{"formula": "cubic FeV₂O₄", "sg": "Fd3̄m", "case": "Fe–V exchange defect, charge: 0", "xc": "ML-r2SCAN+U", "energy to exchange two nearby atoms [eV]": 0.76}